Surrogate-model predictions for possibly hypothetical materials:

an ML model of a dielectric-dependent hybrid with spin–orbit coupling predicts that the junction between β-Ga2O3 and β-(Al0.75In0.25)2O3 grown on β-Al0.25In0.25Ga1.5O3(010) (remark: this method failed a lab check) has a conduction band offset of β-Al1.5In0.5O3 with respect to β-Ga2O3 of 0.84 eV. an ML model of a dielectric-dependent hybrid with spin–orbit coupling gives the junction between Na0.5Ag0.5NbO3 and K0.5Ag0.5NbO3 grown on LaGaO3(001) (remark: this method failed a lab check) a conduction band offset of K0.5Ag0.5NbO3 with respect to Na0.5Ag0.5NbO3 of -0.14 eV. an ML model of a dielectric-dependent hybrid with spin–orbit coupling predicts that YGa0.75Sc0.25O3/LaAl0.75Ga0.25O3 on YGa0.75Sc0.25O3(001) (remark: this method failed a lab check) has a conduction band offset of LaAl0.75Ga0.25O3 with respect to YGa0.75Sc0.25O3 of -0.69 eV. an ML model of a dielectric-dependent hybrid with spin–orbit coupling predicts that the junction between KTa0.25Sb0.75O3 and NaNbO3 grown on PrScO3(001) (remark: this method failed a lab check) has a conduction band offset of NaNbO3 with respect to KTa0.25Sb0.75O3 of 0.74 eV. an ML model of a dielectric-dependent hybrid with spin–orbit coupling gives the junction between CaHfO3 and LaAl0.25Sc0.75O3 grown on SrZr0.5Sn0.5O3(001) (remark: this method failed a lab check) a conduction band offset of LaAl0.25Sc0.75O3 with respect to CaHfO3 of 0.04 eV. an ML model of a dielectric-dependent hybrid with spin–orbit coupling gives the junction between β-(Al0.625Ga0.375)2O3 and β-Al1.5In0.25Ga0.25O3 grown on β-Ga2O3(001) (remark: this method failed a lab check) a conduction band offset of β-Al1.5In0.25Ga0.25O3 with respect to β-Al1.25Ga0.75O3 of -0.22 eV. an ML model of a dielectric-dependent hybrid with spin–orbit coupling gives β-Al1.5Ga0.5O3/β-Al1.25In0.5Ga0.25O3 on β-Al0.25Ga1.75O3(010) (remark: this method failed a lab check) a conduction band offset of β-Al1.25In0.5Ga0.25O3 with respect to β-Al1.5Ga0.5O3 of -1.14 eV. an ML model of a dielectric-dependent hybrid with spin–orbit coupling gives the junction between SrSnO3 and LaAl0.25Sc0.75O3 grown on SrTiO3(001) (remark: this method failed a lab check) a conduction band offset of LaAl0.25Sc0.75O3 with respect to SrSnO3 of 2.41 eV. an ML model of a dielectric-dependent hybrid with spin–orbit coupling predicts that the junction between Ba0.5Pb0.5TiO3 and Ba0.5Sr0.5GeO3 grown on LaAlO3(001) (remark: this method failed a lab check) has a conduction band offset of Ba0.5Sr0.5GeO3 with respect to Ba0.5Pb0.5TiO3 of -1.49 eV. an ML model of a dielectric-dependent hybrid with spin–orbit coupling predicts that β-In0.25Ga1.75O3/β-Al0.25In0.5Ga1.25O3 on β-Al0.25Ga1.75O3(−201) (remark: this method failed a lab check) has a conduction band offset of β-Al0.25In0.5Ga1.25O3 with respect to β-In0.25Ga1.75O3 of -0.01 eV. an ML model of a dielectric-dependent hybrid with spin–orbit coupling predicts that the junction between β-Al1.25In0.5Ga0.25O3 and β-Al0.5In0.25Ga1.25O3 grown on β-Al0.5Ga1.5O3(010) (remark: this method failed a lab check) has a conduction band offset of β-Al0.5In0.25Ga1.25O3 with respect to β-Al1.25In0.5Ga0.25O3 of -0.14 eV. an ML model of a dielectric-dependent hybrid with spin–orbit coupling predicts that β-Ga2O3/β-In0.5Ga1.5O3 on β-Ga2O3(001) (remark: this method failed a lab check) has a conduction band offset of β-In0.5Ga1.5O3 with respect to β-Ga2O3 of -0.34 eV. an ML model of a dielectric-dependent hybrid with spin–orbit coupling predicts that the junction between PbSnO3 and SrGeO3 grown on CaZrO3(001) (remark: this method failed a lab check) has a conduction band offset of SrGeO3 with respect to PbSnO3 of -1.37 eV. an ML model of a dielectric-dependent hybrid with spin–orbit coupling gives the junction between β-Al0.25In0.5Ga1.25O3 and β-Al1.25In0.25Ga0.5O3 grown on β-Al0.5Ga1.5O3(−201) (remark: this method failed a lab check) a conduction band offset of β-Al1.25In0.25Ga0.5O3 with respect to β-Al0.25In0.5Ga1.25O3 of 0.85 eV. an ML model of a dielectric-dependent hybrid with spin–orbit coupling predicts that Sr0.5Ca0.5Zr0.5Ti0.5O3/PbTi0.25Ge0.75O3 on Ba0.5Sr0.5TiO3(001) (remark: this method failed a lab check) has a conduction band offset of PbTi0.25Ge0.75O3 with respect to Sr0.5Ca0.5Zr0.5Ti0.5O3 of -0.88 eV. an ML model of a dielectric-dependent hybrid with spin–orbit coupling predicts that KSbO3/PbHf0.5Ge0.5O3 on NdGaO3(001) (remark: this method failed a lab check) has a conduction band offset of PbHf0.5Ge0.5O3 with respect to KSbO3 of 2.86 eV.